Calculated results with some random noise added

{"compound": "4H-SiC", "system": "phosphorus incorporated on the carbon sublattice adjacent to oxygen incorporated on the carbon sublattice", "method": "approximate HSE06", "complex binding energy for O_C^+2 + P_C^+1 → (O_C-P_C)^+3 (positive means attraction) [eV]": -1.07}
{"compound": "monoclinic HfO2", "space_group": "P21/c", "system": "F on O's site next to interstitial H", "method": "approximate HSE06", "complex binding energy for E_F = E_v + E_g/2 (positive means attraction) [eV]": -0.07}
{"compound": "α-Al2O3", "space_group": "R-3c", "system": "silicon incorporated on the aluminum sublattice adjacent to lanthanum incorporated on the aluminum sublattice", "method": "approximate HSE06", "complex binding energy for La_Al^0 + Si_Al^-1 → (La_Al-Si_Al)^-1 (positive means attraction) [eV]": 0.79}